Q: What does ML-HSE06 with spin–orbit coupling give for the InGaAs (In fraction 0.625)/In0.375Al0.1875Ga0.4375As interface, strained to GaSb (001) (remark: this method failed a lab check)?
A: The valence-band edge of In0.625Ga0.375As above that of In0.375Al0.1875Ga0.4375As is 0.01 eV.

Q: What does ML-HSE06 with spin–orbit coupling give for the AlAsP (P fraction 0.375)/SiGe (Ge fraction 0.90625) interface, strained to InP (001) (remark: this method failed a lab check)?
A: The valence-band edge of AlAs0.625P0.375 above that of Si0.09375Ge0.90625 is -1.13 eV.

Q: What does ML-HSE06 with spin–orbit coupling give for the AlGaAs (Al fraction 0.6875)/In0.3125Al0.6875As0.875P0.125 interface, strained to GaAs (001) (remark: this method failed a lab check)?
A: The valence-band edge of Al0.6875Ga0.3125As above that of In0.3125Al0.6875As0.875P0.125 is -0.07 eV.

Q: What does ML-HSE06 with spin–orbit coupling give for In0.75Ga0.25As0.875P0.125/In0.6875Ga0.3125As0.75Sb0.25 on GaP(001) (remark: this method failed a lab check)?
A: The valence-band edge of In0.75Ga0.25As0.875P0.125 above that of In0.6875Ga0.3125As0.75Sb0.25 is -0.43 eV.

Q: What does ML-HSE06 with spin–orbit coupling give for the ZnMgS (Zn fraction 0.25)/AlAsP (P fraction 0.3125) interface, strained to Zn0.9375Cd0.0625S (001) (remark: this method failed a lab check)?
A: The valence-band edge of Zn0.25Mg0.75S above that of AlAs0.6875P0.3125 is -1.89 eV.

Q: What does ML-HSE06 with spin–orbit coupling give for the SiGe (Ge fraction 0.625)/InAlP (In fraction 0.375) interface, strained to Si0.25Ge0.75 (001) (remark: this method failed a lab check)?
A: The valence-band edge of Si0.375Ge0.625 above that of In0.375Al0.625P is 1.04 eV.

Q: What does ML-HSE06 with spin–orbit coupling give for the InAlSb (In fraction 0.1875)/InGaAs (In fraction 0.625) interface, strained to InP (001) (remark: this method failed a lab check)?
A: The valence-band edge of In0.1875Al0.8125Sb above that of In0.625Ga0.375As is 0.57 eV.

Q: What does ML-HSE06 with spin–orbit coupling give for the HgCdTe (Hg fraction 0.6875)/Al0.0625Ga0.9375As0.3125Sb0.6875 interface, strained to ZnTe (001) (remark: this method failed a lab check)?
A: The valence-band edge of Hg0.6875Cd0.3125Te above that of Al0.0625Ga0.9375As0.3125Sb0.6875 is 0.01 eV.

Q: What does ML-HSE06 with spin–orbit coupling give for the InGaAs (In fraction 0.875)/In0.1875Al0.8125As0.75Sb0.25 interface, strained to GaAs (001) (remark: this method failed a lab check)?
A: The valence-band edge of In0.875Ga0.125As above that of In0.1875Al0.8125As0.75Sb0.25 is 0.20 eV.

Q: What does ML-HSE06 with spin–orbit coupling give for the AlAsSb (Sb fraction 0.5625)/gallium antimonide interface, strained to GaSb (110) (remark: this method failed a lab check)?
A: The valence-band edge of AlAs0.4375Sb0.5625 above that of GaSb is -0.61 eV.

Task: estimate the ML-HSE06 with spin–orbit coupling result for the ZnCdSe (Zn fraction 0.3125)/In0.3125Ga0.6875P0.125Sb0.875 interface, strained to InAs (001) (remark: this method failed a lab check).
Answer: valence-band edge of Zn0.3125Cd0.6875Se above that of In0.3125Ga0.6875P0.125Sb0.875 -1.36 eV

Q: What does ML-HSE06 with spin–orbit coupling give for AlAs0.875Sb0.125/In0.25Ga0.75As0.8125Sb0.1875 on InP(001) (remark: this method failed a lab check)?
A: The valence-band edge of AlAs0.875Sb0.125 above that of In0.25Ga0.75As0.8125Sb0.1875 is -0.48 eV.